These calculated values have been blurred a little, so none is exact.

With the approximate hybrid DFT (HSE06) functional, the binding energy Eb (neutral defects, energy released on pairing) for the Zr-S pair (ZrGa–SO) in β-gallium sesquioxide (#12) works out to -0.24 eV.
Within the approximate hybrid DFT (HSE06) approximation, the binding energy Eb (neutral defects, energy released on pairing) for the Sn-Be pair (SnGa–BeGa) in beta-gallium sesquioxide takes the value 3.64 eV.
Estimated binding energy Eb (neutral defects, energy released on pairing) for the Mg-F pair (MgTi–FO) in antiferrodistortive strontium titanium trioxide (remark: sensitive to the host's soft mode; the perfect host can distort, which the reference lacks; the host may rearrange around Mg_Ti(0)) (approximate hybrid DFT (HSE06)): about 2.3 eV.
In the case of the vacancy-Ge pair (VZr–GeZr) in monoclinic zirconium(IV) oxide (remark: the host may rearrange around Ge_Zr–v_Zr(0); the host may rearrange around v_Zr(0); v_Zr can rearrange into a lower defect), the binding energy Eb (neutral defects, energy released on pairing) from approximate hybrid DFT (HSE06) is about 0.9 eV.
For the H-N pair (H(i)–N(O)) in m-hafnium(IV) oxide, the approximate hybrid DFT (HSE06) binding energy Eb (neutral defects, energy released on pairing) is about 5.13 eV.
The binding energy Eb (neutral defects, energy released on pairing) for the vacancy-Ag pair (VS–AgZn) in zinc-blende ZnS, according to approximate hybrid DFT (HSE06), is 2.10 eV.
Evaluating the binding energy Eb (neutral defects, energy released on pairing) for the Si-P pair (SiN–PSi) in beta-trisilicon tetranitride (remark: P_Si–Si_N(0) can rearrange into a lower defect; P_Si–Si_N can rearrange into a lower defect) with approximate hybrid DFT (HSE06) gives 4.5 eV.
We report the approximate hybrid DFT (HSE06) binding energy Eb (neutral defects, energy released on pairing) for the O-vacancy pair (O(i)–Vac(Ge)) in alpha-germanium as about 0.91 eV.
Modelling a complex of a F interstitial defect and a vanadium substitutional on Si in 4H-carborundum with approximate hybrid DFT (HSE06), one finds that the binding energy Eb (neutral defects, energy released on pairing) is about 2.54 eV.
For the vacancy-Ga pair (VCd–GaCd) in zinc-blende cadmium(II) telluride, the binding energy Eb (neutral defects, energy released on pairing) expected from approximate hybrid DFT (HSE06) is about 1.3 eV.
At the approximate hybrid DFT (HSE06) level, the binding energy Eb (neutral defects, energy released on pairing) for the Si-La pair (SiHf–LaZr) in monoclinic HfZrO4 (hafnium zirconate) (#7, alloy with ordered site occupancy) is 1.1 eV.
Method: approximate hybrid DFT (HSE06); property: binding energy Eb (neutral defects, energy released on pairing); structure: the P-Mg pair (PIn–MgIn) in zinc-blende indium monophosphide; value: about 1.74 eV.
Based on approximate hybrid DFT (HSE06), the binding energy Eb (neutral defects, energy released on pairing) for the N-P pair (N(i)–P(C)) in 4H-carborundum (remark: N_i can rearrange into a lower defect) is estimated at about 1.9 eV.
This section concerns B on Ga's site next to Si on Ga's site in wurtzite GaN (P63mc), whose binding energy Eb (neutral defects, energy released on pairing) in approximate hybrid DFT (HSE06) is about -0.08 eV.
Approximate hybrid DFT (HSE06) | the Si-F pair (SiZr–FO) in monoclinic zirconium(IV) oxide (#14) | binding energy Eb (neutral defects, energy released on pairing) | 1.12 eV
